Estimates, from a fitted model

# ML-estimated ΔH_f [eV/atom]; ML-estimated bulk modulus [gigapascals]; ML-estimated shear modulus [gigapascals]; ML-estimated thermal conductivity κ [W/(m K)]; ML-estimated Young's modulus [gigapascals]
InH3 (R-3, #148), 0.33, 15.2, 11.2, 4.59, 27.3
LiHPt2S5, -0.48, 45.2, 21.2, 4.33, 54
MgO4Te, -1.88, 154, 89, 18.1, 222
Nd8Si2NiO17, -3.47, 141, 59, 1.71, 153
Al2Cu2O5, -2.29, 149, 74, 6.4, 200
B3O8, -1.44, 16.4, 14.4, 6.1, 35.4
Bi3S4, -0.30, 37.9, 19.7, 2.52, 48.5
Cd3Se2Cl2, -0.94, 35.8, 13.5, 0.87, 36.5